Provenance: each value below was estimated by a machine-learned model emulating the named method, and none was calculated or measured. Some random noise has been added.

The short answer is that the ML-predicted r2SCAN interface segregation energy (lowest-energy interface site minus semiconductor bulk site) for Zn on the Si sublattice sitting between the Lu film and the Si(110) surface (remark: an idealized interface) is about -1.7 eV.
We report the ML-predicted r2SCAN segregation energy for one Cr atom in an interstitial position at the interface between In and Ge(111) (remark: an idealized interface) as -1.64 eV.
Modelling the P_Si substitutional defect where Hf5Ge3 (Mn5Si3 type) meets Si(110) (remark: an idealized interface) with ML-predicted r2SCAN, one finds that the energy of segregation (dopant at the optimal interface site minus dopant in the semiconductor) is -1.2 eV.
Estimated segregation energy for the Sn_Si substitutional defect in the interfacial region of Au/Si(001) (remark: an idealized interface) (ML-predicted r2SCAN): -0.38 eV.
This section concerns one Al atom in place of a host Si atom at an interface site in the amorphous Ga2O3/Si(001) stack (remark: an idealized interface; a learned potential made the glass), whose segregation energy (dopant energy at the best interface site minus that inside the semiconductor) in ML-predicted r2SCAN is about -0.4 eV.
[ML-predicted r2SCAN] The dopant segregation energy (best interface site relative to the semiconductor interior, negative if the interface is preferred) for an interstitial Mo atom at the interface between YGe (CrB type) and Si(110) (remark: an idealized interface) is about -2.8 eV.
ML-predicted r2SCAN predicts the interface segregation energy for Sn on a host lattice site at the interface between amorphous Y2Zr2O7 and Si3Ge(001) (remark: an idealized interface; a learned potential made the glass) to be about -0.3 eV.
For In on a host lattice site located at the Si(110)/Cr3Ga boundary (remark: an idealized interface), the interfacial dopant segregation energy expected from ML-predicted r2SCAN is -0.77 eV.
Q: What is the ML-predicted r2SCAN dopant segregation energy (positive if the dopant prefers the semiconductor interior to every interface site) for a single Pd interstitial at the interface of Au on Si(110) (remark: an idealized interface)? A: -1.67 eV.
In ML-predicted r2SCAN, the segregation energy associated with a single Se atom replacing Si placed at the VGe2-on-SiGe(001) interface (remark: an idealized interface) is -2.1 eV.
Modelling the Fe interstitial at the boundary between Si(110) and a film of Nb (remark: an idealized interface) with ML-predicted r2SCAN, one finds that the bulk-to-interface segregation energy is -2.85 eV.
In ML-predicted r2SCAN, the energy of segregation (dopant at the optimal interface site minus dopant in the semiconductor) associated with one S atom in an interstitial position at the Si(110) face beneath a layer of Mo (remark: an idealized interface) is about -3.5 eV.
Next is P substituting for Ge at the junction of amorphous PrYO3 and Ge(001) (remark: an idealized interface; a learned potential made the glass), where ML-predicted r2SCAN puts the interfacial segregation energy at about -0.95 eV.
We report the ML-predicted r2SCAN segregation energy (best interface site versus semiconductor bulk, negative values favour pile-up) for one C atom in place of a host Si atom where Yb (fcc) meets Si(001) (remark: an idealized interface) as 0.13 eV.
ML-predicted r2SCAN predicts the segregation energy per atom (most stable interface position minus a position inside the semiconductor) for B on a host lattice site at the HfGe2/Ge(001) interface (remark: an idealized interface) to be -0.49 eV.
System: one Mg atom in place of a host Ge atom sitting between the Nb film and the Ge(001) surface (remark: an idealized interface); functional: ML-predicted r2SCAN; bulk-to-interface segregation energy: about -1.6 eV.
[ML-predicted r2SCAN] The solute segregation energy (energy with the dopant at its preferred interface site less that with it in the semiconductor) for substitutional Be on the Si site at the amorphous SiO1.22N0.52/Si(001) interface (remark: an idealized interface; a learned potential made the glass) is -1.3 eV.
